A substitutional rhenium impurity at the oxygen site in SrY<sub>2</sub>O<sub>4</sub> (strontium yttrate) [Cmcm, no. 63] was studied in ML-r²SCAN with HSE06 band edges (remark: further charges may be stable), where its trap level E<sub>t</sub> − E<sub>v</sub> (0/-) equals 3.50 eV.
Within ML-r²SCAN with HSE06 band edges, the hydrogen interstitial in Ga<sub>5</sub>P<sub>3</sub>Te<sub>2</sub>S [Pmm2, no. 25] (remark: further charges may be stable) is found to have a trap level E<sub>t</sub> − E<sub>v</sub> (0/-) of 1.04 eV.
Within ML-HSE06 hybrid DFT, the strontium vacancy in Ba<sub>2</sub>Sr(BO<sub>3</sub>)<sub>2</sub> [C2/m, no. 12] (remark: further charges may be stable) is found to have a trap level E<sub>t</sub> − E<sub>v</sub> (0/-) of 0.82 eV.
Within ML-DD-RSH-CAM, W on Ta's site in Ta6O13(TeO3)2 [P63/m] (remark: further charges may be stable) is found to have a trap level E<sub>t</sub> − E<sub>v</sub> (0/-) of 4.00 eV.